Predictions of a model fitted to DFT for possibly hypothetical materials (not first-principles results).

We ran ML-r2SCAN+rVV10 on MnVSe3F [Cm] and found that its E(lowest non-FM order) − E(FM) is 6 meV per magnetic atom.

When CuTeS2O2 [P-1] is calculated with ML-r2SCANh, the E(lowest non-FM order) − E(FM) is -9 meV per magnetic atom.

We ran ML-r2SCAN+U on CrPtO4 [I41md] and found that its E(lowest non-FM order) − E(FM) is 17 meV per magnetic atom.

When Ta10Co9Ni20Pd6 [P1] is calculated with ML-r2SCAN, the E(lowest non-FM order) − E(FM) is -5 meV per magnetic atom.

We ran ML-r2SCAN+U on Sc2Ni2O5 [Pnma] and found that its E(lowest non-FM order) − E(FM) is -36 meV per magnetic atom.

We ran ML-r2SCAN on CrTaGeC [P-3m1] and found that its E(lowest non-FM order) − E(FM) is -45 meV per magnetic atom.

When Mg2ZrZnCo2Pd2 [P-3m1] is calculated with ML-r2SCAN, the E(lowest non-FM order) − E(FM) is -55 meV per magnetic atom.

When CoNiO3 [R-3] is calculated with ML-r2SCAN, the E(lowest non-FM order) − E(FM) is 2 meV per magnetic atom.

We ran ML-r2SCAN+U on In2CoSe4 [Fd-3m] and found that its E(lowest non-FM order) − E(FM) is -21 meV per magnetic atom.

We ran ML-r2SCAN+U on Mo2La2O7 [Pnnm] and found that its E(lowest non-FM order) − E(FM) is -45 meV per magnetic atom.

When NpCuTe2 [P21/c] is calculated with ML-r2SCAN, the E(lowest non-FM order) − E(FM) is 6 meV per magnetic atom.

When ScMnC2 [P21/c] is calculated with ML-r2SCAN, the E(lowest non-FM order) − E(FM) is -19 meV per magnetic atom.

We ran ML-r2SCAN on NiTiSi4 [P4/mmm] and found that its E(lowest non-FM order) − E(FM) is -2 meV per magnetic atom.

When MnNi8Zn3N3 [Pmma] is calculated with ML-r2SCAN, the E(lowest non-FM order) − E(FM) is -27 meV per magnetic atom.

We ran ML-r2SCAN+rVV10 on CoVK2H6 [Fm-3m] and found that its E(lowest non-FM order) − E(FM) is 18 meV per magnetic atom.

When Np32HfO31 [Cm] is calculated with ML-r2SCAN, the E(lowest non-FM order) − E(FM) is -28 meV per magnetic atom.